- rhombohedral Ca₃YRh₈ (R3m): ML-r2SCAN estimated band gap 0.00 eV
- Na4CuCe3Se8 (P3m1): ML-r2SCAN+rVV10 formation energy -1.60 eV/atom
- monoclinic Be₂Ge₂AsN₃ (C2): ML-HSE06 with spin-orbit coupling where it matters, over all directions mean electron effective mass 0.39 m_e
- a-W₀.₉₁La₀.₀₉O₂.₀₈₄N₀.₅₂₁: ML-r2SCAN+rVV10 (remark: a learned potential made the glass) density 6.52 g/cm³